{"compound": "Cr3Hf gate on a-ZrO2", "method": "ML-r2SCAN", "remark": "a learned potential made the glass", "unrelaxed work of separation [J/m^2]": 3.72}
{"compound": "Amm2 La4O4Se3(110) on Fm-3m PbTe(110), fit 2", "method": "ML-r2SCAN+rVV10 with HSE06 band edges", "valence-band edge of La4O4Se3 above that of PbTe [eV]": -0.87}
{"compound": "Ti5Si3 (0001) on a SrCO3 (100) substrate", "method": "ML-r2SCAN+rVV10 with HSE06 band edges", "remark": "this method failed a lab check", "Schottky barrier height for electrons [eV]": 1.55}
{"compound": "cubic SnSrNaSe", "space_group": "F-43m", "method": "ML-r2SCAN", "hole effective mass mp* [m_e]": 0.70}
{"compound": "amorphous IGZO (Ga:Zn:In = 43:33:24)", "method": "ML-r2SCAN", "remark": "a learned potential made the glass", "static dielectric constant": 13.1}
{"compound": "amorphous YZrON (28.5 at.% Y, 12.2 at.% Zr, 43.9 at.% O and 15.4 at.% N)", "method": "ML-r2SCAN with HSE06's shift", "remark": "a learned potential made the glass; this method failed a lab check", "estimated optical band gap Eg from the Tauc plot [eV]": 3.50}
{"compound": "monoclinic Eu3YP4O16", "space_group": "Cm", "system": "(2 0 -3) slab, from the bulk band edges", "method": "ML-HSE06", "IP [eV]": 8.69}
{"compound": "rhombohedral Fe2TlHoSe5", "space_group": "R-3m", "system": "(10-14) slab, from the bulk band edges", "method": "ML-HSE06", "remark": "4f levels left out", "IP [eV]": 5.70}
{"compound": "BaNd2NiO5", "space_group": "Immm", "method": "ML-r2SCAN+U", "remark": "without LO-TO splitting", "highest phonon wavenumber at q = 0 (without LO–TO splitting) [cm^-1]": 720}
{"compound": "amorphous Si18S78Se4", "method": "an ML model of a learned potential", "mass density ρm [g/cc]": 1.88}
{"compound": "amorphous silicon aluminum zirconium titanium oxide (Al/(Si+Al+Zr+Ti) = 0.15, Zr/(Si+Al+Zr+Ti) = 0.13, Ti/(Si+Al+Zr+Ti) = 0.08)", "method": "ML-r2SCAN+rVV10", "remark": "a learned potential made the glass", "material density [g/cc]": 2.75}
{"compound": "monoclinic Ta3FeO8", "space_group": "P21/c", "system": "Ta_{i}", "method": "ML-r2SCAN with HSE06 band edges", "remark": "further charges may be stable", "ε(+/0) − Ev [eV]": 1.06}
{"compound": "tetragonal ZnSrPF", "space_group": "P4/nmm", "system": "O_{P}", "method": "ML-HSE06", "remark": "further charges may be stable", "ε(+/0) − Ev [eV]": 1.45}
{"compound": "Rb2MgSiTe4", "space_group": "I-4", "method": "ML-HSE06", "estimated VBM–CBM gap [eV]": 2.41}
{"compound": "monoclinic GaLaSe2", "space_group": "Cm", "method": "ML-GW (G₀W₀@r2SCAN)", "estimated VBM–CBM gap [eV]": 1.23}
{"compound": "tetragonal Au3PdSr2As4", "space_group": "P-4m2", "method": "ML-HSE06", "estimated VBM–CBM gap [eV]": 0.00}
{"compound": "monoclinic TaRuO5", "space_group": "C2", "method": "ML-r2SCAN+rVV10", "hole effective mass mp* [m_e]": 2.64}
{"compound": "tetragonal ordered AgIn0.5Al0.5Te2", "space_group": "I-4", "system": "temperature: 300", "method": "ML-r2SCAN", "isotopically pure average lattice thermal conductivity at 300 K (r2SCAN, BTE) [W m-1 K-1]": 1.59}
{"compound": "orthorhombic AlMgBa2Si2", "space_group": "Ibam", "method": "ML-r2SCAN", "formation enthalpy [eV atom⁻¹]": -0.39}
{"compound": "cubic Ga13Cr4Ge4", "space_group": "F-43m", "method": "ML-r2SCAN", "formation enthalpy [eV atom⁻¹]": 0.04}
{"compound": "trigonal Ba3Sb2 (tribarium diantimonide)", "space_group": "P-3m1", "method": "ML-r2SCAN+rVV10", "remark": "without LO-TO splitting", "highest phonon wavenumber at q = 0 (without LO–TO splitting) [cm^-1]": 116}
{"compound": "Ba3EuMg3In18Sn3", "space_group": "C2/m", "method": "ML-r2SCAN", "estimated VBM–CBM gap [eV]": 0.00}
{"compound": "Ag3ZnSc", "space_group": "P21/m", "method": "ML-r2SCAN", "formation enthalpy [eV atom⁻¹]": -0.16}
{"compound": "rhombohedral Hf3ScTe8", "space_group": "R-3m", "method": "ML-r2SCAN+rVV10", "rigidity modulus [GPa]": 13.2}